formula  symmetry  method  birefringence
ScAsS₃  Pna2₁  ML-r²SCAN  0.286
Zn₂SeS  P4̄m2  ML-r²SCAN and r²SCAN+rVV10  0.004
Fr₂P₂O₅F₂  C2/c  ML-HSE  0.033
UTl₂Te₂O₈  P1̄  ML-HSE06, on the structure from r²SCAN, of the electrons alone, at long wavelengths  0.153
Nb₈Ce₄Rb₉K₃O₃₂  C2  ML-HSE  0.041
Al₂BInO₆  P1  ML-r²SCAN+U and HSE06  0.046
LiTeAs  P6₃mc  ML-HSE  0.669
TiP2O7  Pa-3  ML-HSE  0.000
ZnSrF₄  Pnma  ML-r²SCAN  0.019
WMgO₄  P1̄  ML-HSE  0.066
layered perovskite TiLaLiO₄  -  ML-r²SCAN  0.063
Sr6TeP3ClF6  P63/mcm  ML-HSE  0.462
C₃₆H₃₀N₄  P1̄  ML-HSE  0.613
Nb₁₃LiO₃₃  C2/m  ML-r²SCAN  0.111
Ca2Zn3SiAg2Se2S6  P21/c  ML-HSE  0.069
Hg₃PI₃  Pm  ML-r²SCANh, of the electrons alone, at long wavelengths  0.124
VMnK₂F₆  Fm3̄m  ML-HSE  0.000
Al₂NiSe₄  P3̄m1  ML-r²SCAN+rVV10 and PBEsol+U  0.181
Ba2Ca2Nd4S5O5  C2  ML-r²SCAN  0.078
CdPdP2O7  Imma  ML-HSE  0.089
AlMnLiO₃  P6̄  ML-HSE  0.031
Fe₂SeO  P4mm  ML-r²SCAN+rVV10 and HSE06  1.059
Hg₂Sb₂O₇  Cmc2₁  ML-r²SCAN, of the electrons alone, at long wavelengths  0.054
MnSrBaO₃  C2/m  ML-r²SCAN  0.046